crystal	space group	case	method	remark	result
monolayer PtTe2 on Cd(0001)	-	-	ML-r²SCAN+rVV10 with HSE06 band edges	this method failed a lab check	ΦBn 0.54 eV
Ca3SnO	Pm-3m	diffusion of interstitial Ca, ion charge: 2, path: the easiest	ML-r²SCAN on a learned potential's paths	-	migration barrier 0.31 eV